Calculated results with some random noise added

| Crystal | Space group | Case | Functional | Remark | Result |
|---|---|---|---|---|---|
| monoclinic InGaZnO4 | P2/m, monoclinic | Mg–vacancy complex (MgZn–VIn), ordered mixed crystal | approximate HSE | the host may rearrange around Mg_Zn–v_In(0); Mg_Zn–v_In can rearrange into a lower defect; the host may rearrange around v_In(0) | pair binding energy (positive if bound) for neutral defects -0.34 eV |
| tetragonal HfSiO4 | I41/amd, tetragonal | Al–La complex (AlSi–LaHf) | approximate HSE | Al_Si–La_Hf can rearrange into a lower defect | pair binding energy (positive if bound) for (Al_Si–La_Hf)⁺ from Al_Si⁰ + La_Hf⁺ -0.35 eV |
| α-Al2O3 | R-3c | Cl on O's site next to Ga on Al's site | approximate HSE | - | pair binding energy (positive if bound) for Fermi energy at the valence band edge -0.13 eV |
| Ge-I | - | P–Sb complex (PGe–SbGe) | approximate HSE | - | pair binding energy (positive if bound) for neutral defects 0.72 eV |
| monoclinic ZrO2 | P21/c | C on O's site next to interstitial F | approximate HSE | C_O–F_i(0) can rearrange into a lower defect; the host may rearrange around C_O–F_i(0); C_O–F_i can rearrange into a lower defect; F_i can rearrange into a lower defect | pair binding energy (positive if bound) for (C_O–F_i)⁰ from C_O⁺ + F_i⁻ 2.23 eV |
| diamond cubic Si | - | C–Zn complex (CSi–ZnSi) | approximate HSE | - | pair binding energy (positive if bound) for (C_Si–Zn_Si)²⁻ from C_Si⁰ + Zn_Si²⁻ 0.56 eV |
| zinc-blende SiGe | F-43m | As on Si's site next to B on Ge's site, an ordered alloy | approximate HSE | - | pair binding energy (positive if bound) for neutral defects 0.88 eV |
| 4H-SiC | P63mc, hexagonal | F–F complex (F_C–F_i) | approximate HSE | - | pair binding energy (positive if bound) for (F_C–F_i)⁰ from F_C⁺ + F_i⁻ 2.02 eV |
| monoclinic HfZrO4 | Pc, monoclinic | C–Si complex (CO–SiHf), ordered mixed crystal | approximate HSE | - | pair binding energy (positive if bound) for (C_O–Si_Hf)²⁺ from C_O²⁺ + Si_Hf⁰ 3.06 eV |
| zinc blende InP | - | H–H complex (H_i–H_i) | approximate HSE | - | pair binding energy (positive if bound) for neutral defects 2.11 eV |
| wurtzite GaN | P63mc | Ca on Ga's site next to a vacancy of Ga | approximate HSE | Ca_Ga–v_Ga(-4) may not be converged; Ca_Ga–v_Ga can rearrange into a lower defect | pair binding energy (positive if bound) for (Ca_Ga–Va_Ga)⁴⁻ from Ca_Ga⁻ + Va_Ga³⁻ -0.88 eV |
| h-BN | P63/mmc, hexagonal | Al–Si complex (AlB–SiB) | approximate HSE | - | pair binding energy (positive if bound) for (Al_B–Si_B)⁺ from Al_B⁰ + Si_B⁺ 0.14 eV |
| α-quartz SiO2 | P3221 | F on O's site next to a vacancy of Si | approximate HSE | v_Si(-3) may not be converged | pair binding energy (positive if bound) for (F_O–Va_Si)²⁻ from F_O⁺ + Va_Si³⁻ 5.82 eV |
| baddeleyite-type HfO2 | - | C–vacancy complex (CO–VO) | approximate HSE | - | pair binding energy (positive if bound) for (C_O–Va_O)⁰ from C_O²⁻ + Va_O²⁺ 2.2 eV |
| cubic Sc2O3 | Ia-3 | Mg on Sc's site next to N on O's site | approximate HSE | - | pair binding energy (positive if bound) for neutral defects 1.92 eV |
| rutile GeO2 | - | Al–N complex (AlGe–NO) | approximate HSE | - | pair binding energy (positive if bound) for (Al_Ge–N_O)²⁻ from Al_Ge⁻ + N_O⁻ -1.01 eV |
| zinc-blende ZnSe | F-43m | Cl on Se's site next to In on Zn's site | approximate HSE | - | pair binding energy (positive if bound) for (Cl_Se–In_Zn)²⁺ from Cl_Se⁺ + In_Zn⁺ -0.3 eV |
| wurtzite ZnO | - | Na–vacancy complex (NaZn–VO) | approximate HSE | a level of Na_Zn may be missing | pair binding energy (positive if bound) for neutral defects 2.19 eV |
| beta-Ga2O3 | C2/m | Ca on Ga's site next to F on O's site | approximate HSE | - | pair binding energy (positive if bound) for (Ca_Ga–F_O)⁺ from Ca_Ga⁰ + F_O⁺ 0.71 eV |
| A-La2O3 | - | F–vacancy complex (FO–VLa) | approximate HSE | F_O–v_La can rearrange into a lower defect | pair binding energy (positive if bound) for Fermi energy at mid-gap 0.92 eV |
| tetragonal SrTiO3 | I4/mcm | F on O's site next to Sc on Ti's site | approximate HSE | sensitive to the host's soft mode; the perfect host can distort, which the reference lacks | pair binding energy (positive if bound) for neutral defects 3.51 eV |
| molybdenite (MoS2) | P63/mmc, hexagonal | P–W complex (PS–WMo) | approximate HSE | - | pair binding energy (positive if bound) for neutral defects 0.25 eV |
| zinc blende GaAs | - | Ga–Se complex (GaAs–SeAs) | approximate HSE | - | pair binding energy (positive if bound) for (Ga_As–Se_As)⁺ from Ga_As⁰ + Se_As⁺ 0.2 eV |
| c-BAs | - | Si–vacancy complex (SiAs–VB) | approximate HSE | - | pair binding energy (positive if bound) for (Si_As–Va_B)²⁻ from Si_As⁻ + Va_B⁻ -0.35 eV |
| rutile SnO2 | P42/mnm | Sb on Sn's site next to a vacancy of O | approximate HSE | - | pair binding energy (positive if bound) for Fermi energy at mid-gap -1.09 eV |
| rhombohedral LaAlO3 | R-3c | F on O's site next to a vacancy of La | approximate HSE | - | pair binding energy (positive if bound) for (F_O–Va_La)⁺ from F_O⁺ + Va_La⁰ 0.23 eV |
| zinc blende AlAs | F-43m, cubic | C–vacancy complex (CAs–VAl) | approximate HSE | C_As–v_Al can rearrange into a lower defect; v_Al can rearrange into a lower defect | pair binding energy (positive if bound) for Fermi energy at the conduction band edge -1.65 eV |